Estimates, from a fitted model

-- ML-estimated melting point of La2SF4 is 1600 K
-- ML-estimated melting point of FeGd is 1300 K